Machine-learning estimates, not calculations

According to ML-predicted HSE06, vacancy-assisted Ba on C sites (with V_C) carrying total charge 0 in SiC (P63mc) (4H) has an activation energy for migration of 5.18 eV.

According to ML-HSE06, a single Be interstitial with the Li_i defect as its nearest neighbour in zinc-blende GaAs has a binding energy with the Fermi level at mid-gap of -0.38 eV.

At the ML-estimated HSE06 level, Cd substituting for Zr next to substitutional W on the Zr sublattice in monoclinic ZrO2 (P21/c) (remark: shallow levels aren't counted) shows a E(-2/-3) − E_VBM of 5.15 eV.

At the ML-estimated HSE06 level, one Zr atom in place of a host Ca atom and F substituting for Ca on neighbouring sites in α-CaF2 (remark: shallow levels aren't counted) shows a transition level above valence band (-1/-2) of 7.17 eV.

At the estimated HSE06 level, Ni in interstitial configuration [+1] in bixbyite Y2O3 shows a migration barrier of 0.88 eV.

At the estimated HSE06 level, an Ag_Si substitution next to an O_i interstitial in zinc-blende SiGe (F-43m) (an ordered alloy) shows a complex binding energy with E_F at mid-gap of 0.36 eV.

At the ML-estimated HSE06 level, Zn on the Ge site paired with substitutional Zr on the Ge sublattice in germanium shows a neutral complex dissociation energy of 0.41 eV.

At the ML-HSE06 level, B on Al's site next to Lu on Al's site in α-Al2O3 shows a binding energy (positive if they attract) (B_Al(+1) + Lu_Al(+1) → B_Al–Lu_Al(+2)) of 0.5 eV.

At the ML-predicted HSE06 level, Pd migration by the interstitial mechanism in Ga2O3 (C2/m) (β-phase, charge +3) shows an activation energy for migration of 0.88 eV.

At the ML-predicted HSE06 level, C replacing an O atom next to P replacing a Si atom in sinoite (Si2N2O) (remark: shallow levels aren't counted) shows a -1/-3 charge-state transition energy above the VBM of 6.21 eV.

According to ML-estimated HSE06, Cl migration by the interstitial mechanism in La2O3 (P-3m1) (hexagonal, charge +1) has a rate-limiting migration barrier of 1.3 eV.

At the surrogate HSE06 level, Cu on the Ga site paired with substitutional In on the Ga sublattice in wurtzite GaN shows an energy released by the reaction Cu_Ga(0) + In_Ga(0) → Cu_Ga–In_Ga(0) of 0.04 eV.

At the ML-HSE06 level, the Mo_Hf-V_O complex in ferroelectric orthorhombic HfO2 shows a neutral binding energy of 0.87 eV.

According to ML-estimated r2SCAN, the +2 state of the Sr interstitial in C (diamond-cubic) has a rate-limiting migration barrier of 2.66 eV.

At the ML-HSE06 level, substitutional fluorine on the oxygen sublattice paired with substitutional phosphorus on the zinc sublattice in wurtzite ZnO (remark: shallow levels aren't counted) shows an energy of the +4/+2 transition below the conduction band bottom of 1.35 eV.

According to estimated HSE06, Ge occupying one Al site as a nearest neighbour of Be on the Al sublattice in rhombohedral LaAlO3 (remark: shallow levels aren't counted) has a +2/+1 transition level relative to the CBM (downward) of 4.92 eV.

According to estimated HSE06, the nearest-neighbour pair of interstitial Na and one Mg atom in place of a host Si atom in α-quartz SiO2 has a binding energy of the complex formed via Mg_Si(0) + Na_i(+1) → Mg_Si–Na_i(+1) of 0.99 eV.

According to ML-predicted HSE06, the 1NN complex of Sr at a site normally held by Cu with the Zr_Cu substitutional defect in cuprite Cu2O has a binding energy (positive if they attract) (Sr_Cu(+1) + Zr_Cu(0) → Sr_Cu–Zr_Cu(+1)) of 0.37 eV.

At the ML-HSE06 level, Nb on the Ga site beside Ga in place of one Zn atom in InGaZnO4 (P2/m) (an ordered alloy) shows an association energy for Ga_Zn(+1) + Nb_Ga(+2) → Ga_Zn–Nb_Ga(+3) of -0.62 eV.

At the surrogate r2SCAN level, Cu on Mg moving with a neighbouring V_Mg in charge state -3 in rock-salt MgO shows an energy barrier for diffusion (excluding formation) of 1.83 eV.

According to surrogate HSE06, substitutional I on the O site and the N_i defect side by side in anatase TiO2 (remark: shallow levels aren't counted) has a transition level above valence band (+3/+2) of 1.88 eV.

According to surrogate HSE06, a Cr atom at an interstitial site beside an In atom occupying a W site in bulk 2H-WSe2 (remark: shallow levels aren't counted) has a 0/-1 thermodynamic level (from VBM) of 1.32 eV.

At the ML-HSE06 level, Sn substituting for Ga next to Ba at a site normally held by Ga in 3C-GaP shows a charge-neutral pair binding energy of 2.09 eV.

According to ML-HSE06, Cr in interstitial configuration carrying total charge 0 in zinc-blende InP has an energy barrier for diffusion (excluding formation) of 0.76 eV.